Properties predicted by machine learning:

Calculations on a copper dopant on a magnesium site in MgSiAs₂ (magnesium silicon arsenide) (I4̄2d, No. 122) (optimal growth conditions for forming the defect) with ML-r2SCAN with HSE06 band edges (remark: further charges may be stable) yield a charge-state -1 formation energy (EF at the VB maximum) of 1.5 eV.
Calculations on K on U's site in K2UGeTe4 (P2/m) (in the growth that favours it most) with ML-r2SCAN+rVV10 with HSE06 band edges (remark: further charges may be stable) yield a charge-state -1 formation energy (EF at the VB maximum) of 2.2 eV.
With ML-r2SCAN with HSE06 band edges, we obtain for an oxygen dopant on an arsenic site in AlAs (aluminum arsenide) (F4̄3m, No. 216) (optimal growth conditions for forming the defect) (remark: further charges may be stable) a charge-state -1 formation energy (EF at the VB maximum) of 4.6 eV.
Calculations on In on O's site in GaAlO3 (C2/m) (in the growth that favours it most) with ML-r2SCAN with HSE06 band edges (remark: further charges may be stable) yield a charge-state -1 formation energy (EF at the VB maximum) of 9.8 eV.
Calculations on F on S's site in AgIrP2S6 (P-31c) (in the growth that favours it most) with ML-r2SCAN+rVV10 with HSE06 band edges (remark: further charges may be stable) yield a charge-state -1 formation energy (EF at the VB maximum) of 2.5 eV.
Calculations on a fluorine dopant on a sulfur site in AgCu₂AsS₄ (I4̄2m, No. 121) (optimal growth conditions for forming the defect) with ML-r2SCAN with HSE06 band edges (remark: further charges may be stable) yield a charge-state -1 formation energy (EF at the VB maximum) of 1.7 eV.
Calculations on an iron dopant on a calcium site in Ca₁₀TeSe₈S (Immm, No. 71) (optimal growth conditions for forming the defect) with ML-r2SCAN+rVV10 with HSE06 band edges (remark: further charges may be stable) yield a charge-state -1 formation energy (EF at the VB maximum) of 3.4 eV.
With ML-r2SCAN+rVV10 with HSE06 band edges, we obtain for interstitial H in ScInSe2 (R3m) (in the growth that favours it most) (remark: further charges may be stable) a charge-state -1 formation energy (EF at the VB maximum) of 1.3 eV.
With ML-r2SCAN+rVV10 with HSE06 band edges, we obtain for a tin dopant on an arsenic site in As₂Se₃ (arsenic selenide) (P2₁/c, No. 14) (optimal growth conditions for forming the defect) (remark: further charges may be stable) a charge-state -1 formation energy (EF at the VB maximum) of 1.7 eV.
With ML-r2SCAN+rVV10 with HSE06 band edges, we obtain for Sb on Te's site in CsKTe (P4/nmm) (in the growth that favours it most) (remark: further charges may be stable) a charge-state -1 formation energy (EF at the VB maximum) of 2.3 eV.
Calculations on Ti vacancy in TiO2 (Fm-3m) (in the growth that favours it most) with ML-r2SCAN with HSE06 band edges (remark: further charges may be stable) yield a charge-state -1 formation energy (EF at the VB maximum) of 7.4 eV.
Calculations on scandium on the calcium site in Ca₂Sc₂O₅ (Ima2, No. 46) (optimal growth conditions for forming the defect) with ML-r2SCAN with HSE06 band edges (remark: further charges may be stable) yield a charge-state -1 formation energy (EF at the VB maximum) of 6.2 eV.
With ML-r2SCAN with HSE06 band edges, we obtain for Mg on Y's site in Y2Se3 (Fddd) (in the growth that favours it most) (remark: further charges may be stable) a charge-state -1 formation energy (EF at the VB maximum) of 1.5 eV.
Calculations on Cd vacancy in CdSi(PO4)2 (C2/m) (in the growth that favours it most) with ML-r2SCAN with HSE06 band edges (remark: further charges may be stable) yield a charge-state -1 formation energy (EF at the VB maximum) of 4.6 eV.
Calculations on an aluminum dopant on a zinc site in SrZn₂(AsO₄)₂ (P2₁/c, No. 14) (optimal growth conditions for forming the defect) with ML-r2SCAN with HSE06 band edges (remark: further charges may be stable) yield a charge-state -1 formation energy (EF at the VB maximum) of 5.8 eV.
Calculations on a nitrogen dopant on an arsenic site in Ca₃Ge₂As₄ (P2₁/c, No. 14) (optimal growth conditions for forming the defect) with ML-r2SCAN with HSE06 band edges (remark: further charges may be stable) yield a charge-state -1 formation energy (EF at the VB maximum) of 3.1 eV.